| Compound | Functional | Remark | Density [g/cm³] |
|---|---|---|---|
| amorphous Ta36Ge37Te27 | ML-r2SCAN+rVV10 | a learned potential made the glass | 9.18 |
| amorphous Ge22Si20Te27Se31 | ML-r2SCAN+rVV10 | a learned potential made the glass | 4.32 |
| amorphous Si20Sb63S17 | ML-r2SCAN+rVV10 | a learned potential made the glass | 4.82 |
| amorphous Zn77Sn16Al7 oxide | ML-r2SCAN+rVV10 | a learned potential made the glass | 5.66 |
| amorphous Ti88Ta12 oxynitride with 78% N | ML-r2SCAN+rVV10 | a learned potential made the glass | 5.02 |
| amorphous (Al2O3)0.379(TiO2)0.4(HfO2)0.221 | ML-r2SCAN+rVV10 | a learned potential made the glass | 4.68 |
| amorphous In48Sn42Si10 oxide | ML-r2SCAN+rVV10 | a learned potential made the glass | 6.34 |
| amorphous (Al2O3)0.514(Y2O3)0.288(HfO2)0.198 | ML-r2SCAN+rVV10 | a learned potential made the glass | 4.72 |
| amorphous Si62B34Ta4 oxide | ML-r2SCAN+rVV10 | a learned potential made the glass | 2.31 |
| amorphous Si40La38Hf22 oxide | ML-r2SCAN+rVV10 | a learned potential made the glass | 5.52 |
| amorphous In25Sb50S25 (at.%) | ML-r2SCAN+rVV10 | a learned potential made the glass | 5.64 |
| amorphous Ge36Te43S21 | ML-r2SCAN+rVV10 | a learned potential made the glass | 4.71 |
| amorphous (HfO2)0.561(P2O5)0.245(Al2O3)0.194 | ML-r2SCAN+rVV10 | a learned potential made the glass | 5.14 |
| amorphous Zn63In33Sn4 oxide | ML-r2SCAN+rVV10 | a learned potential made the glass | 6.17 |
| amorphous Al0.46B0.3Si0.24O0.648N0.648 | ML-r2SCAN+rVV10 | a learned potential made the glass | 2.77 |
| amorphous La42Zr23Ca18Hf17 oxide | ML-r2SCAN+rVV10 | a learned potential made the glass | 6.09 |